Crystal, Space group, Functional, Remark, Result
BiTiS2, P2/c, ML-r2SCAN meta-GGA, -, estimated bandgap energy 0.0 eV
Y2O3/SiGe gate stack, -, ML-r²SCAN with hybrid band edges, a learned potential made the glass; this method failed a lab check, CBO (barrier for electrons) 1.9 eV
"NiAl (110) (Pm-3m)/ThOS (001) (P4/nmm) stack, fit 2", -, ML-r²SCAN+rVV10 with HSE06 band edges, this method failed a lab check, Schottky barrier height for electrons -0.2 eV
RbDyS2 (0001) (R-3m)/GaAs (100) (F-43m) stack, -, ML-r²SCAN+rVV10 with HSE06 band edges, 4f levels left out, valence band offset of RbDyS2 with respect to GaAs 0.5 eV